Estimates, from a fitted model

Columns: ML-estimated linear thermal expansion coefficient [10⁻⁶/K]; ML-estimated total thermal conductivity [W/(cm K)]; ML-estimated Debye temperature [K]; ML-estimated enthalpy of formation from the elements [eV atom⁻¹]; ML-estimated melting point [K]
Ca2Te (Pn-3m, #224) = 20, 0.0187, 250, -1.2, 1842